Surrogate-model predictions

compound, theory, remark, separation work [J/m2]
thorium mononitride (100) (Fm3̄m)/AlGaN₂(110) (Pmc2₁) [wurtzite (10-10)], ML-estimated r2SCAN+rVV10, this method failed a lab check: work of separation, 2.06
HoRh(110) (Pm3̄m)/Rb₂P₃(001) (Fmmm), ML-estimated r2SCAN+rVV10, this method failed a lab check: work of separation, 0.8